Estimates for ideal, clean interfaces

Compound	Theory	W_sep [J m⁻²]
Ta2AlC(0001)/gold(111) interface	surrogate r2SCAN+rVV10	4.1
zinc telluride (110)/SiGe(110) interface	surrogate r2SCAN+rVV10	1.1
vanadium dihydride (110)/Cu3Al(001) interface	surrogate r2SCAN+rVV10	2.77
Fm-3m HoTe(100) on P4/mcc NbTe4(100)	surrogate r2SCAN+rVV10	0.83